Approximate values: calculated results with some random noise added.

Q: What is the approximate HSE06 binding energy (positive if they attract) (between neutral defects) for a tellurium–tellurium defect pair (Te_Sb–Te_Sb) in cubic GaSb? A: about -0.50 eV.
Method: approximate r²SCAN; property: transition level above valence band (-2/-3); structure: a carbon–vacancy defect pair (C_As–V_Al) in cubic AlAs (remark: C_As–v_Al can rearrange into a lower defect); value: 0.70 eV.
What does approximate PBE0 give for the binding energy (positive if they attract) (Hf_Al(+1) + La_Al(0) → Hf_Al–La_Al(+1)) of a hafnium–lanthanum defect pair (Hf_Al–La_Al) in corundum (Al2O3)? about 0.82 eV.
Note on WSe2 on WSi2N4 (remark: this method failed a lab check: barrier for holes): hole barrier from the lower sheet into the upper with approximate r2SCAN+rVV10 with HSE06 band edges is about -0.43 eV.
Going by approximate HSE06, the transition level above valence band (+3/0) for a molybdenum–vacancy defect pair (Mo_In–V_In) in bixbyite In2O3 (remark: the host may rearrange around Mo_In–v_In(+3)) should be about 1.33 eV.
Entry for F-43m AlP(110) on Pmc21 ScAlN2(110) [wurtzite (10-10)]: approximate r2SCAN+rVV10 with HSE06 band edges conduction offset (film less substrate) = -1.0 eV.
